Compound  Functional  Remark  ΔE_f [eV/atom]
amorphous PN (atomic ratio P:N = 61:39)  ML-r2SCAN  a learned potential made the glass  -0.36
amorphous Co82Te10Nb8  ML-r2SCAN  a learned potential made the glass  0.10
amorphous ZnScSiB (atomic ratio Zn:Sc:Si:B = 60:24:7:9)  ML-r2SCAN  a learned potential made the glass  -0.21
amorphous Al34Hf33Ti26P7 oxide  ML-r2SCAN+rVV10  a learned potential made the glass  -3.36
amorphous Ge–Zn–O (26.2 at.% Ge, 10.7 at.% Zn and 63.1 at.% O)  ML-r2SCAN+rVV10  a learned potential made the glass  -1.69
amorphous ZnGeSeS (atomic ratio Zn:Ge:Se:S = 36:34:15:15)  ML-r2SCAN+rVV10  a learned potential made the glass  -0.30
amorphous Te–Pb–O (29.1 at.% Te, 6.4 at.% Pb and 64.5 at.% O)  ML-r2SCAN+rVV10  a learned potential made the glass  -1.12
amorphous Sb28Se57Te15  ML-r2SCAN+rVV10  a learned potential made the glass  -0.08
amorphous B–Al–O (27.2 at.% B, 12.8 at.% Al and 60 at.% O)  ML-r2SCAN+rVV10  a learned potential made the glass  -2.72
amorphous La–Ta–O–N (21.8 at.% La, 14.5 at.% Ta, 52.8 at.% O and 10.8 at.% N)  ML-r2SCAN+rVV10  a learned potential made the glass  -3.20
amorphous La63Ni23Hf14 oxide  ML-r2SCAN+rVV10  a learned potential made the glass  -3.37
amorphous Pb–Ge–Si–O (27.1 at.% Pb, 12.3 at.% Ge, 3 at.% Si and 57.6 at.% O)  ML-r2SCAN+rVV10  a learned potential made the glass  -1.63